Crystal  Space group  Case  Functional  Remark  Result
orthorhombic BaNb$_{2}$O$_{6}$  Pbam  Cl-on-O substitution, in the growth limit that most favours this defect  ML-r2SCAN with HSE06 band edges  further charges may be stable  formation energy ΔE$_{f}$ with the Fermi level at the center of the bandgap 0.84 eV
In3AlN4  Cm  Al vacancy, in the growth that favours it most  ML-r2SCAN with HSE06 band edges  further charges may be stable  formation energy ΔE$_{f}$ with the Fermi level at the center of the bandgap 4.78 eV
Ba2SrCaCl8  I4/mmm  interstitial B  an ML model of the study of a defect (r2SCAN, against HSE06's band edges)  further charges may be stable  defect formation energy at mid-gap under the most favorable growth conditions 3.71 eV
tetragonal Ba$_{2}$Ca$_{4}$Si$_{3}$Te$_{12}$  I-42d  Hf at an interstitial site, in the growth limit that most favours this defect  ML-r2SCAN+rVV10 with HSE06 band edges  further charges may be stable  formation energy ΔE$_{f}$ with the Fermi level at the center of the bandgap 3.08 eV
trigonal MgZn$_{4}$S$_{5}$  P3m1  Li-on-Zn substitution, in the growth limit that most favours this defect  ML-r2SCAN with HSE06 band edges  further charges may be stable  formation energy ΔE$_{f}$ with the Fermi level at the center of the bandgap -0.19 eV
Bi2O3  R-3m  Bi vacancy, in the growth that favours it most  ML-r2SCAN+rVV10 with HSE06 band edges  further charges may be stable  formation energy ΔE$_{f}$ with the Fermi level at the center of the bandgap 1.25 eV
monoclinic MgV$_{2}$O$_{6}$  C2/m  N-on-O substitution, in the growth limit that most favours this defect  ML-r2SCAN with HSE06 band edges  further charges may be stable  formation energy ΔE$_{f}$ with the Fermi level at the center of the bandgap 4.05 eV
rhombohedral K$_{4}$HgP$_{2}$  R-3m  Ba-on-K substitution, in the growth limit that most favours this defect  ML-r2SCAN+rVV10 with HSE06 band edges  further charges may be stable  formation energy ΔE$_{f}$ with the Fermi level at the center of the bandgap 0.12 eV
Li2O  Fm-3m  interstitial H, in the growth that favours it most  ML-r2SCAN with HSE06 band edges  further charges may be stable  formation energy ΔE$_{f}$ with the Fermi level at the center of the bandgap 2.36 eV
Sb2Te3  R-3m  interstitial H, in the growth that favours it most  ML-r2SCAN+rVV10 with HSE06 band edges  further charges may be stable  formation energy ΔE$_{f}$ with the Fermi level at the center of the bandgap 1.67 eV
Ca3Ti2O7  Cmc21  Mn on Ti's site  an ML model of the study of a defect (r2SCAN, against HSE06's band edges)  further charges may be stable  defect formation energy at mid-gap under the most favorable growth conditions -0.17 eV
hexagonal Mg$_{2}$Pt$_{3}$O$_{8}$  P6$_{3}$mc  Fe at an interstitial site, in the growth limit that most favours this defect  ML-r2SCAN with HSE06 band edges  further charges may be stable  formation energy ΔE$_{f}$ with the Fermi level at the center of the bandgap 2.97 eV